Estimates, from a fitted model

Columns: ML-estimated volume per atom [Å³]; ML-estimated heat of formation [eV/atom]; ML-estimated Debye temperature [K]; ML-estimated thermal conductivity [W/(m K)]; ML-estimated incompressibility [gigapascals]
SrMnVP₂O₉: 12.4 -2.73 470 2.12 80
SrCdSeF: 22 -2.31 250 1.64 56
SrLiI₃: 35 -1.74 150 0.50 19
Hf₀.₀₅Zr₀.₉₅NiSn: 19.0 -0.76 390 8.7 120
Sr₂PtO₃: 15.2 -2.33 380 3.73 120
Na2AlVF7: 12.3 -3.36 460 2.02 65
CsCu₃P₃O₈F₆ (C2/c): 13.7 -2.28 320 2.06 35
EuCa₃SiN₄: 15.3 -1.35 450 3.33 100